# Surrogate-model predictions (not simulated directly)

an ML model of a dielectric-dependent hybrid+SOC gives the junction between BaGe0.5Hf0.5O3 and Sr0.5Ba0.5ZrO3, pseudomorphic on SrTiO3(001) (remark: this method failed a lab check) a valence band lineup (BaHf0.5Ge0.5O3 measured from Ba0.5Sr0.5ZrO3) of 0.1 eV.